These calculated values have been blurred a little, so none is exact.

With approximate r2SCAN+rVV10 with HSE06 band edges, the hole Schottky barrier for cubic BaSe(100) covered by hexagonal ZrNi$_3$(10$\bar{1}$1) (remark: this method failed a lab check: a barrier's change between two metals on one substrate) is about 2.2 eV.
Within approximate r2SCAN with HSE06 band edges, the hole Schottky barrier for Ga$_2$AsP(001) contacted by NbZn$_3$ (remark: this method failed its lab check) comes to 1.0 eV.
The short answer is that the approximate r2SCAN+rVV10 with HSE06 band edges hole Schottky barrier for Pnma ZrPtGe(001) on Ibam Ba2ZnSb2(110) (remark: this method failed a lab check: a barrier's change between two metals on one substrate) is 0.4 eV.
For reference, the approximate r2SCAN with HSE06 band edges hole Schottky barrier for Sc3Si5 on AlGaSb2(001) (remark: this method failed a lab check: a barrier's change between two contacts on one III–V crystal; this method failed a lab check: a barrier's change between two nitrides or other such compounds on Si or Ge) is about 0.28 eV.
What does approximate r2SCAN+rVV10 with HSE06 band edges give for the hole Schottky barrier of the Ag(111)–1L-WSi$_2$N$_4$ interface (remark: this method failed a lab check: a barrier's change between two contacts, against spectra)? 2.03 eV.
In the approximate r2SCAN+rVV10 with HSE06 band edges description of the Co(10$\bar{1}$0)–1L-HfSe$_2$ interface (remark: this method failed a lab check: a barrier's change between two contacts, against spectra), the hole Schottky barrier is about 1.12 eV.
[approximate r2SCAN with HSE06 band edges] The hole Schottky barrier for Zn$_3$Mo in contact with Al$_2$O$_3$ (remark: a learned potential made the glass; doubtful) is 3.98 eV.
Density functional theory with approximate r2SCAN with HSE06 band edges puts the hole Schottky barrier for Si(100) contacted by LaSi, with Au segregated at the interface (remark: this method failed its lab check) at about 1.51 eV.
The approximate r2SCAN+rVV10 with HSE06 band edges prediction for the hole Schottky barrier of monoclinic SrBi$_2$O$_4$(100) covered by rhombohedral PdCoO$_2$(01$\bar{1}$2) (remark: this method failed a lab check: a barrier's change between two metals on one substrate) is about 2.7 eV.
In approximate r2SCAN+rVV10 with HSE06 band edges, the hole Schottky barrier associated with P63/mmc Re(0001) on Fd-3m Lu2Sn2O7(110) (remark: this method failed a lab check: a barrier's change between two metals on one substrate) is 3.76 eV.
Approximate r2SCAN+rVV10 with HSE06 band edges predicts the hole Schottky barrier for monoclinic ZrSe$_3$(001) covered by Mn5Si3-type Ti$_5$Si$_3$(10$\bar{1}$1) (remark: this method failed a lab check: a barrier's change between two metals on one substrate) to be about 0.96 eV.
The approximate r2SCAN with HSE06 band edges data give the hole Schottky barrier for crystalline Pt$_3$Hf in contact with HfO$_2$, interfacial oxygen 7 nm⁻² (remark: a learned potential made the glass; doubtful) as 2.75 eV.
Here the hole Schottky barrier for O-terminated diamond(100) contacted by Ni$_2$Ge (remark: this method failed its lab check) is given by approximate r2SCAN with HSE06 band edges as 2.61 eV.
The approximate r2SCAN with HSE06 band edges data give the hole Schottky barrier for diamond(110) contacted by Zr$_3$Ga$_2$ (remark: this method failed its lab check) as about 0.79 eV.
If approximate r2SCAN+rVV10 with HSE06 band edges is used for P-6m2 MoP(10-10) on P21/m ZrSe3(001) (remark: this method failed a lab check: a barrier's change between two metals on one substrate), the resulting hole Schottky barrier is 0.23 eV.
For the hole Schottky barrier for 6H-SiC(0001) contacted by FeAs (remark: this method failed its lab check), the approximate r2SCAN with HSE06 band edges value is 1.7 eV.
Result for a Ga$_{0.5}$Si$_{0.5}$O$_{1.07}$N$_{0.46}$ gate dielectric on 1L-MoS$_2$ (remark: a learned potential made the glass; this method failed its lab check), approximate r2SCAN with hybrid band edges level, barrier height for holes going from MoS$_2$ to Ga$_{0.5}$Si$_{0.5}$O$_{1.07}$N$_{0.46}$: about 1.3 eV.
For the hole Schottky barrier of 4H-SiC(0001) contacted by LaRh$_3$ (remark: this method failed its lab check), approximate r2SCAN with HSE06 band edges yields about 1.12 eV.
